Surrogate-model predictions for possibly hypothetical materials.

crystal	functional	remark	effective work function [eV]
interface between crystalline Hf3TaC4 and amorphous HfSiO4, with 2 interfacial O atoms per nm²	ML-DFT (r2SCAN)	a learned potential made the glass; this method failed a lab check	5.39
interface between crystalline Hf3WN4 and amorphous HfSiO4, with 2 interfacial O atoms per nm²	ML-DFT (r2SCAN)	a learned potential made the glass; this method failed a lab check	4.15
interface between largely disordered Ca3Sc and amorphous HfO2	ML-DFT (r2SCAN)	a learned potential made the glass; this method failed a lab check	3.27
interface between crystalline Re3Mg and amorphous HfO2	ML-DFT (r2SCAN)	a learned potential made the glass; this method failed a lab check	3.89
interface between Mo3Ir and amorphous Al2O3, with 2 interfacial O atoms per nm²	ML-DFT (r2SCAN)	a learned potential made the glass; this method failed a lab check	4.40
interface between Pd3Sr and amorphous ZrO2	ML-DFT (r2SCAN)	a learned potential made the glass; this method failed a lab check	4.06
largely disordered Lu3Ta on amorphous ZrO2	ML-DFT (r2SCAN)	a learned potential made the glass; this method failed a lab check	3.51
crystalline Ta3AlC4 on amorphous ZrO2	ML-DFT (r2SCAN)	a learned potential made the glass; this method failed a lab check	3.87